# Values estimated by a neural network for real and hypothetical materials (not calculations)

Fm-3m CaO(100) on F-43m AlSb(110) by ML-r2SCAN+rVV10 with HSE06 band edges → valence offset (film less substrate) -2.73 eV
Sr₃MgP (space group Pm3̄m, cubic), diffusion of interstitial P, path: the easiest by ML-HSE06 on a learned potential's paths → migration barrier 0.84 eV
lanthanum phosphate (LaPO₄) (space group C2/c, monoclinic), temp. 300 K by ML-r2SCAN → isotopically pure lattice thermal conductivity 3.8 W/(m K)
junction between InAs and In₀.₁₈₇₅Al₀.₇₅Ga₀.₀₆₂₅As₀.₆₈₇₅Sb₀.₃₁₂₅ grown on InP(001) by ML-HSE06 + spin-orbit coupling (remark: this method failed a lab check) → hole barrier from the first layer into the second 0.15 eV